Estimates, from a fitted model

# ML-estimated volume modulus [GPa]; ML-estimated formation enthalpy [eV/atom]
BiSr3S5: 46.2, -1.7
BaBrF0.6Te0.4: 32.0, -2.9
Cr3La4AsO13: 168, -3.0
Ru0.6Zn0.4: 211, -0.07
Ba3Zr2WO9: 165, -3.3
CsLa0.75In0.25Se2: 26.2, -1.8
Ba0.75Sr0.25Br2: 26.1, -2.6
V2CdS6: 49.3, -0.78
Na2Te5: 16.8, -0.43
Sn5Pd6: 120, -0.58
Y2Ge4CP6: 60, -0.49
Rb9Eu3Fe12Sb2P12: 36.3, -0.61
Eu3Ti2Fe3O13: 157, -2.9
Cd0.99Ag0.01 (Fm-3m, cubic): 46.4, -0.02
Be3Ni4Si3SeO12: 150, -2.3
Mg3Cd3HgTe7: 38.2, -0.66
CaHf(AsO4)2: 87, -2.5
Al2SeO2: 93, -2.7
AlNi2W: 209, -0.27
Mn3P2S8 (P-3m1): 37.8, -0.73
Hf3RuFe8 (P63/mmc): 174, -0.26
P2SeO8 (C2/m, monoclinic): 42.8, -1.7
Dy2SrAl1.2Ga0.8O7: 168, -3.5
Sc2Se3 (R-3, rhombohedral): 55, -1.9